These calculated values have been blurred a little, so none is exact

compound & symmetry & case & method & remark & result \\
\hline
wurtzite AlN & - & nearest-neighbour configuration of one Ge atom in place of a host Al atom and Sc at a site normally held by Al & approximate HSE06 & - & complex binding energy with E_F at the valence band's top 0.31 eV \\
zinc-blende BAs & - & Sn on interstitial sites carrying total charge +2 & approximate r2SCAN & r2SCAN's barrier changed by +1.13 eV from the smaller supercell to the larger, so it may not be converged in the cell's size; In r2SCAN the search met a form with two or more host atoms on other elements' sites, 2.9 eV under the path's top & energy barrier for diffusion (excluding formation) (in all three dimensions) 3.1 eV \\
wurtzite GaN & P63mc & B on Ga's site next to B on Ga's site & approximate HSE06 & - & fixed-charge binding energy for B_Ga(0) + B_Ga(+1) → B_Ga–B_Ga(+1) 0.66 eV \\
HfZrO4 & Pc & Sc substituting for Hf adjacent to the C_O substitutional defect, an ordered alloy & approximate HSE06 & the host may rearrange around C_O–Sc_Hf(+3) & CBM-referenced depth of ε(+3/+2) 2.43 eV \\
α-Al2O3 & R-3c & Ca_Al-Zn_Al complex & approximate HSE06 & - & energy gain upon Ca_Al(-1) + Zn_Al(0) → Ca_Al–Zn_Al(-1) 0.65 eV \\
C-type Y2O3 & - & Zr_Y substitutional defect immediately neighbouring a single O vacancy & approximate HSE06 & - & binding energy of the complex formed via Zr_Y(0) + v_O(0) → Zr_Y–v_O(0) 0.68 eV \\
monoclinic HfO2 & - & empty Hf lattice site as a nearest neighbour of F on the O sublattice & approximate HSE06 & the host may rearrange around F_O–v_Hf(-1) & -1/-3 thermodynamic level (from VBM) 1.94 eV \\
3C-SiC & F-43m & interstitial H atom as a nearest neighbour of substitutional C on the Si site & approximate HSE06 & - & fixed-charge binding energy (q = +1) 1.46 eV \\
beta-Ga2O3 & - & one Li atom in an interstitial position as a nearest neighbour of the C_O substitutional defect & approximate HSE06 & C_O–Li_i(+5) may not be converged; the host may rearrange around C_O–Li_i(+4); the host may rearrange around C_O–Li_i(+5) & transition level above valence band (+5/+4) 1.59 eV \\
bixbyite In2O3 & - & W on In's site next to interstitial H & approximate HSE06 & - & equilibrium binding energy at the conduction band's bottom -0.67 eV \\
C & Fd-3m & Ge on C's site next to interstitial C & approximate HSE06 & - & binding energy (attraction positive) for Ge_C(0) + C_i(+1) → Ge_C–C_i(+1) 1.2 eV \\
diamond-cubic Ge & Fd-3m & In in place of one Ge atom paired with an O_i interstitial & approximate HSE06 & - & binding energy (positive if they attract) (Fermi level at the conduction band's bottom) -0.08 eV \\